Approximate values from a learned model for materials that may not exist

Crystal  Symmetry  Case  Theory  Remark  Result
tetragonal La₅Mg₂Sc  I4/mmm  (100) facet  ML-rev-vdW-DF2  -  WF 3.04 eV
RbCa2GeO4F  P-1  -  ML-r²SCAN  -  ΔHf -2.82 eV per atom
Cmcm ScSi(010) on I-42d ZnSnP2(110)  -  -  ML-r2SCAN+rVV10 with HSE06 band edges  this method failed a lab check  Schottky barrier to the conduction band 0.98 eV
hexagonal Ge₃Ti₃V₂  P6₃/mcm  -  ML-r2SCAN+rVV10  -  estimated band gap Eg 0.00 eV
Na(110) on InTaO4(010) (wolframite structure)  -  -  ML-r2SCAN+rVV10  this method failed a lab check  ideal work of separation 1.29 J m⁻²
KTbS₂(0001) [R3̄m]/Mg₂Si(110) [Fm3̄m] junction  -  -  ML-r2SCAN+rVV10  this method failed a lab check  ideal work of separation 0.20 J m⁻²
glassy Te₆₉S₁₆Ge₁₅  -  -  ML-r2SCAN+rVV10  a learned potential made the glass  energy of formation from the elements 0.03 eV per atom
cubic Bi₆Br₈V  Fm3̄m  -  ML-r2SCAN+U+rVV10  -  hole effective mass mh* 3.3 m₀
HfTiNi21Sb5  R32  -  ML-r²SCAN  -  ρ(300 K) 47 μΩ·cm
HfTiO4  Cmmm  -  ML-r²SCAN  -  αV/3 at 300 K 6.1 ppm/°C
monolayer ZrS3 on ZrSiSe  -  -  ML-r2SCAN+rVV10 with HSE06 band edges  this method failed a lab check  Schottky barrier to the conduction band 0.29 eV
film of Na(110) [Im3̄m] on GdAlO₃(100) [Pnma]  -  -  ML-r2SCAN+rVV10 with HSE06 band edges  this method failed a lab check; 4f levels left out  Schottky barrier to the conduction band 2.07 eV
In(101)/monolayer α-In₂Se₃ (tetrahedral In down)  -  -  ML-r2SCAN+rVV10 with HSE06 band edges  this method failed a lab check  Schottky barrier to the conduction band 0.15 eV
AgCuHgSiS4  I-4  (110) surface  ML-r2SCAN+rVV10  -  ionization potential 5.66 eV
cubic CFe₃Li  Pm3̄m  (310) facet  ML-r²SCAN  -  surface energy per unit area 1.89 J m⁻²
cubic AlHgPd₆  Fm3̄m  (100) facet  ML-r²SCAN  -  surface energy per unit area 1.40 J m⁻²